Estimates, from a fitted model

# ML-estimated band gap [eV]; ML-estimated volume per atom [Å³]; ML-estimated enthalpy of formation [eV per atom]
Y2S2.85Se0.15 2.8 23.4 -2.4
SnNF 2.6 13.29 -1.1
Re0.001MoS1.999 1.8 17.66 -1.0
BaO0.94S0.06 3.9 21.9 -2.8
ZnBa2H2BrN3 2.9 18.07 -0.9
GeSiS3 2.7 23.2 -0.60
Mn2In0.4Fe1.6O7 1.4 10.01 -1.8
Bi2FeSe4Cl 0.62 25.7 -0.48
Ga1.94Al0.06GeTe3 0.9 29.1 -0.42
Sn2CaS5 1.9 23.2 -0.9
LaSb0.09P2.91O9 7.6 13.85 -2.8
CrAsSeO3 1.9 15.21 -1.4
Ba4TbGeSb4As 0.39 34.5 -1.1
Ba0.4Ca0.6O4Sc2 5.4 12.84 -3.7
AgCr0.8Tm0.2S2 1.0 18.41 -0.80
orthorhombic Zn3K2Te4 [Ibam] 2.5 31.2 -0.8
RuK2I6 1.2 38.1 -0.8
Sr0.18La1.82CuO4 2.1 13.60 -2.9
In2Ba3As4 0.9 31.3 -1.0
BaLi0.5Ag1.5SnS4 2.1 24.3 -1.0
K2ZrF2Se2O6 4.8 16.31 -2.2
Mg3Na2S8Ge2 3.3 21.9 -1.2
V2RbF7 3.7 14.03 -3.2
AuMo2Cs3I10 1.1 40.0 -0.9
K2Te4AlGa 1.9 32.3 -0.9
In0.23As1.77Te0.3 0.9 24.8 -0.07
hexagonal Zn0.92Cu0.08O [P63mc] 3.0 11.85 -1.7
BaSi6.86Fe0.14P10 [P1] 1.3 20.2 -0.38
BiPrTe2O9 3.0 13.77 -1.8
YSbB0.1Pt0.9 [F-43m] 0.49 22.3 -1.2
Cs2Te2PdSe6 1.4 32.3 -0.55
GdIO 4.5 24.6 -3.0